Rough figures, taken from calculations and perturbed at random

The Ta–La complex (Ta(Zr)–La(Zr)) in m-ZrO₂ was studied in approximate HSE, where its binding energy (positive if they attract) (between neutral defects) equals 3.84 eV. Within approximate HSE, the S–B complex (S(C)–B(Si)) in 4H-SiC is found to have a binding energy (positive if they attract) (between neutral defects) of 3.45 eV. Within approximate HSE, the Te–Si complex (Te(As)–Si(As)) in GaAs is found to have a binding energy (positive if they attract) (Si_As(-1) + Te_As(+1) → Si_As–Te_As(0)) of -0.02 eV. The Hf–Cl complex (Hf(Al)–Cl(O)) in corundum (Al₂O₃) was studied in approximate HSE (remark: the host may rearrange around Cl_O–Hf_Al(-3); some electrons of Cl_O–Hf_Al(-3) may be the host's own; a lower state of Cl_O–Hf_Al(-3) may be missing; the host may rearrange around Cl_O(-1); some electrons of Hf_Al(-2) may be the host's own), where its binding energy (positive if they attract) (Cl_O(-1) + Hf_Al(-2) → Cl_O–Hf_Al(-3)) equals 1.4 eV.